Predictions of a model fitted to DFT for materials that may not exist

Within ML-r2SCAN+U and HSE06, CuCoIn₄O₈ [F4̄3m] is found to have a largest longitudinal d of 2 pC/N.
Cu₂Mg(VO₄)₂ [P1] was studied in ML-r2SCAN and HSE06, where its largest longitudinal d equals 4 pC/N.
ScInGeS₄ [P2₁] was studied in ML-r2SCAN+rVV10 and r2SCAN, where its largest longitudinal d equals 5 pC/N.
Rb₄CaV₅O₁₅Cl [P4] was studied in ML-r2SCAN, where its largest longitudinal d equals 23 pC/N.